Task: estimate the ML-r²SCAN result for Zr$_8$Be$_4$B$_2$Os$_3$C$_3$N$_4$ [Pmmn].
Answer: interband imaginary permittivity ε″ at 1 eV 23.9

Q: What does ML-r²SCAN give for Zn$_4$AuPt$_3$Ba$_2$ [P$\bar{4}$m2]?
A: The interband imaginary permittivity ε″ at 1 eV is 33.4.

Task: estimate the ML-r²SCAN result for NiAuCu [F-43m].
Answer: interband imaginary permittivity ε″ at 1 eV 33.5

Q: What does ML-r²SCAN give for Y$_2$PSe [I4$_1$/amd]?
A: The interband imaginary permittivity ε″ at 1 eV is 3.94.

Task: estimate the ML-r²SCAN result for AuPt$_2$IrMg$_4$ [R$\bar{3}$m].
Answer: interband imaginary permittivity ε″ at 1 eV 29.6

Task: estimate the ML-r²SCAN result for NbPtSrO$_6$ [P312].
Answer: interband imaginary permittivity ε″ at 1 eV 1.38

Q: What does ML-r²SCAN give for Ti$_6$MnSiPRh$_7$ [P3m1]?
A: The interband imaginary permittivity ε″ at 1 eV is 33.8.

Q: What does ML-r²SCAN give for Sc$_8$In$_3$Ca$_3$ [Immm]?
A: The interband imaginary permittivity ε″ at 1 eV is 31.5.

Q: What does ML-r²SCAN give for Al$_8$RhY$_2$ [P4/mmm]?
A: The interband imaginary permittivity ε″ at 1 eV is 23.7.

Q: What does ML-r²SCAN give for Rh$_4$HfSc$_2$Sn [R$\bar{3}$m]?
A: The interband imaginary permittivity ε″ at 1 eV is 20.9.

Task: estimate the ML-r²SCAN result for AuY$_3$ [Pm$\bar{3}$n].
Answer: interband imaginary permittivity ε″ at 1 eV 31.7

Task: estimate the ML-r²SCAN result for W7MoN8 [Fm-3m].
Answer: interband imaginary permittivity ε″ at 1 eV 57

Task: estimate the ML-r²SCAN result for Ir$_8$GaIn$_6$MgLa$_4$ [P$\bar{3}$].
Answer: interband imaginary permittivity ε″ at 1 eV 36.5

Q: What does ML-r²SCAN give for Zn$_3$RhLi$_4$ [P4/mmm]?
A: The interband imaginary permittivity ε″ at 1 eV is 33.8.

Task: estimate the ML-r²SCAN result for Cr$_4$Si$_2$Ni$_{11}$ [Pbca].
Answer: interband imaginary permittivity ε″ at 1 eV 48.8

Q: What does ML-r²SCAN give for Co$_4$ZnTe$_4$S$_4$ [Cmce]?
A: The interband imaginary permittivity ε″ at 1 eV is 18.0.

Q: What does ML-r²SCAN give for Zr$_2$Ag$_2$GeYSb$_2$ [P$\bar{4}$m2]?
A: The interband imaginary permittivity ε″ at 1 eV is 20.0.

Task: estimate the ML-r²SCAN result for Pd$_2$Al$_{22}$CaNa [P2/m].
Answer: interband imaginary permittivity ε″ at 1 eV 83

Q: What does ML-r²SCAN give for Sn$_2$MnSc$_3$ [P4/mmm]?
A: The interband imaginary permittivity ε″ at 1 eV is 29.1.

Task: estimate the ML-r²SCAN result for Ca2PtCu3 [Pmm2].
Answer: interband imaginary permittivity ε″ at 1 eV 13.6

Task: estimate the ML-r²SCAN result for GaMgBaGe$_2$ [I$\bar{4}$m2].
Answer: interband imaginary permittivity ε″ at 1 eV 14.8

Q: What does ML-r²SCAN give for Mo$_2$Ti$_4$C$_3$As$_3$ [C2/c]?
A: The interband imaginary permittivity ε″ at 1 eV is 38.3.

Task: estimate the ML-r²SCAN result for Sr2ZnNbO6 [I4/m].
Answer: interband imaginary permittivity ε″ at 1 eV 3.10

Task: estimate the ML-r²SCAN result for Nb4AuTlC2 [Cmmm].
Answer: interband imaginary permittivity ε″ at 1 eV 39.3